{"compound": "orthorhombic La₃Cu₉Ga₂", "space_group": "No. 71", "method": "ML-DFT-r2SCAN", "predicted energy band gap [eV]": 0.00}
{"compound": "orthorhombic Li₂Mg₂TaSbO₈", "space_group": "No. 63", "method": "ML-r2SCAN+rVV10", "predicted energy band gap [eV]": 3.81}
{"compound": "tetragonal Li₂Al₂Pt₄Pb", "space_group": "No. 139", "method": "ML-DFT-r2SCAN", "predicted energy band gap [eV]": 0.00}
{"compound": "Ti3Ni2Zn3", "space_group": "P-62m", "method": "ML-DFT-r2SCAN", "predicted energy band gap [eV]": 0.00}
{"compound": "Ag3Se4", "space_group": "C2/m", "method": "ML-r2SCAN+U", "predicted energy band gap [eV]": 0.00}
{"compound": "monoclinic Pd₈AlP₂", "space_group": "No. 12", "method": "ML-DFT-r2SCAN", "predicted energy band gap [eV]": 0.00}
{"compound": "tetragonal Sr₂Cu₃InSn₄", "space_group": "No. 115", "method": "ML-DFT-r2SCAN", "predicted energy band gap [eV]": 0.00}
{"compound": "rhombohedral KSr₇As₃Te₃", "space_group": "No. 146", "method": "ML-r2SCAN+rVV10", "predicted energy band gap [eV]": 1.91}
{"compound": "orthorhombic Y₂AgPd₂", "space_group": "No. 38", "method": "ML-DFT-r2SCAN", "predicted energy band gap [eV]": 0.00}
{"compound": "Y2KV3F12", "space_group": "R-3", "method": "ML-r2SCAN+U", "predicted energy band gap [eV]": 1.59}
{"compound": "orthorhombic La₂ScGa₃O₉", "space_group": "No. 46", "method": "ML-DFT-r2SCAN", "predicted energy band gap [eV]": 4.07}
{"compound": "tetragonal LaCu₃O₆", "space_group": "No. 123", "method": "ML-DFT-r2SCAN", "predicted energy band gap [eV]": 0.43}
{"compound": "orthorhombic BaCaInAsPF", "space_group": "No. 19", "method": "ML-r2SCAN+rVV10", "predicted energy band gap [eV]": 1.45}
{"compound": "cubic Cr₄OsNi", "space_group": "No. 227", "method": "ML-DFT-r2SCAN", "predicted energy band gap [eV]": 0.00}
{"compound": "orthorhombic NaSm₂Pt₂", "space_group": "No. 71", "method": "ML-DFT-r2SCAN", "remark": "4f levels left out", "predicted energy band gap [eV]": 0.00}
{"compound": "monoclinic CaLa₃Mn₄O₁₀", "space_group": "No. 7", "method": "ML-r2SCAN+U", "predicted energy band gap [eV]": 0.63}